Neural-network predictions for materials that may not exist (not calculations).

Ba4SbBr3 (No. 13) by ML-r2SCAN+rVV10 → unscreened plasma frequency 3.07 eV
amorphous Si52Pt21Al20P7 oxide by ML-r2SCAN+rVV10 (remark: a learned potential made the glass) → formation energy E_f -2.67 eV/atom
Cmcm NbB(001) on I4/mmm Ba2SnO4(001) by ML-r2SCAN+rVV10 with HSE06 band edges (remark: this method failed a lab check) → n-type Schottky barrier 0.39 eV
BaMoO3(SeO3) (No. 14), La dopant on a Ba site, in the growth environment that most promotes this defect by ML-r2SCAN with HSE06 band edges (remark: further charges may be stable) → ΔHf (EF = E_VBM + Eg/2) 0.59 eV
LaRuSbO6 (No. 149) by ML-r²SCAN → electron effective mass m* 8.3 m_0
Na6Be3(BO3)4 (No. 161), (11-20) facet by ML-r²SCAN → surface formation energy 0.82 J/m^2
Mo2WN6 (No. 6), (100) facet by ML-LDA → surface formation energy 2.04 J/m^2
Cs2(NO3)Br (Imm2) by ML-r²SCAN → E_f -1.31 eV/atom
V2PSe10 (No. 18), phosphorus–selenium anti-site defect pair, charge: 0 by ML-r2SCAN+rVV10 → E_f (close antisite pair) 2.14 eV
Y5Si3/GaN(0001) Schottky contact by ML-r²SCAN → interface energy per unit area 0.28 J/m^2
Nb6NiSn2 (Pmm2) by ML-r²SCAN → unscreened plasma frequency 2.37 eV
Zn3GaCuTe2S3 (No. 63) by ML-r²SCAN → modulus of elasticity in shear 29.6 GPa
La4Rh3/InP(110) Schottky contact by ML-r2SCAN with HSE06 band edges (remark: this method failed a lab check) → n-type Schottky barrier 0.18 eV
Hf5C2 (C2/c), (001) surface by ML-r²SCAN → work function Φ 3.47 eV
monolayer α-In2Se3 (octahedral In down) on CoSi2(111) by ML-r2SCAN+rVV10 with HSE06 band edges (remark: this method failed a lab check) → n-type Schottky barrier -0.38 eV
C12H7NO3 (P-1) by ML-r2SCAN, without spin-orbit coupling, over all directions → electron effective mass m* 6.1 m_0